| Compound | Symmetry | Case | Functional | Remark | Result |
|---|---|---|---|---|---|
| tetragonal CdY<sub>2</sub>Se<sub>2</sub>O<sub>2</sub> | I4/mmm, tetragonal | - | ML-r²SCAN+rVV10 | - | magnetic moment 0.00 μB/atom |
| monoclinic Sr<sub>10</sub>Zn<sub>12</sub>Cu<sub>7</sub> | Cm, monoclinic | - | ML-r²SCAN | - | absorption of a small sphere in water (700 to 1350 nm) 5.0 μm²/μm³ |
| monoclinic LuYB<sub>2</sub>O<sub>6</sub> | C2/m, monoclinic | - | ML-r²SCAN | - | electron density of states mass 0.9 m_e |
| rhombohedral CsScS<sub>2</sub> | R-3m, rhombohedral | at 300 K | ML-r²SCAN | - | four phonon percent of heat carrying phonons scattering 9 |
| tetragonal HoEr<sub>2</sub>O<sub>4</sub>Br | P4/mmm, tetragonal | at 300 K | ML-r²SCAN | - | lattice thermal diffusivity 3.1 mm²/s |
| amorphous SiO<sub>2</sub>-B<sub>2</sub>O<sub>3</sub>-Li<sub>2</sub>O (molar ratio 87.6:6.7:5.6) | - | - | ML-r²SCAN+rVV10 | a learned potential made the glass | mean coordination of the cations 3.8 |
| monoclinic Ca<sub>2</sub>CrGeO<sub>6</sub> | P2<sub>1</sub>/c, monoclinic | - | ML-r²SCAN+U | - | Curie Weiss temperature 13 K |
| tetragonal Ti<sub>2</sub>TaPt | P4<sub>2</sub>/mmc, tetragonal | neutral titanium vacancy (V<sub>Ti</sub>) | ML-r²SCAN | - | change of the net moment by a vacancy 0.01 μB |
| tetragonal Ca<sub>6</sub>Ir<sub>13</sub>Sn | I4/mcm, tetragonal | - | ML-r²SCAN | - | spin polarisation at Fermi level -6 % |
| Bi4SbS2 | Cmcm | - | ML-r²SCAN | - | density 7.9 g/cm³ |
| RbGa4Sn2Bi4 | P3m1 | - | ML-r²SCAN+rVV10 | - | states at Fermi level with spin-orbit coupling 0.23 per eV per atom |
| hexagonal Ca<sub>8</sub>P<sub>3</sub>NI<sub>4</sub> | P6<sub>3</sub>/m, hexagonal | - | ML-r²SCAN+rVV10 | - | hole mass (in the ab plane) 5 m_e |
| monoclinic Mn<sub>3</sub>Se<sub>2</sub>S | Cc, monoclinic | - | ML-r²SCAN+rVV10 | - | cohesive energy 4.1 eV/atom |
| monoclinic La<sub>12</sub>Co<sub>5</sub>Pt | C2/m, monoclinic | - | ML-r²SCAN | - | interband ε2 (1.5 eV) 25 |
| tetragonal Cs<sub>4</sub>TaV<sub>2</sub>PN<sub>8</sub> | I-42d, tetragonal | - | ML-r²SCAN+rVV10 shifted to the HSE06 gap | - | predicted onset above band gap 0.06 eV |
| rhombohedral Rb<sub>4</sub>BaSb<sub>2</sub> | R-3m, rhombohedral | - | ML-r²SCAN+rVV10 | - | electron mass (in the ab plane) 0.21 m_e |
| tetragonal MgMnSO<sub>6</sub> | P4<sub>2</sub>nm, tetragonal | - | ML-r²SCAN+U | - | hole density of states mass 3.6 m_e |
| CaCoNiB2 | I-4m2 | - | ML-r²SCAN | - | mean sound speed 4.5 km/s |
| orthorhombic NaYCl<sub>4</sub> | Pbcn, orthorhombic | - | ML-HSE06 | - | birefringence 0.03 |
| La2Ru4CoB4 | Fmmm | - | ML-r²SCAN | - | lowest plasmon 14 eV |
| NaMnSn3Sb2Pd3O18 | P2/c | - | ML-r²SCAN+U | - | distance to the next conduction band of its spin 0.1 eV |
| MnW4Fe5 | P4/mmm | - | ML-r²SCAN | - | log moment slope with log volume 1.5 |
| monoclinic CaY<sub>2</sub>Ge<sub>3</sub>O<sub>10</sub> | P2<sub>1</sub>/m, monoclinic | - | ML-r²SCAN | - | distance to the next conduction band 1.0 eV |
| orthorhombic SrMgGaCo<sub>2</sub> | Imm2, orthorhombic | - | ML-r²SCAN | - | resistivity times mean free path along best axis 21 ×10⁻¹⁶ Ω m² |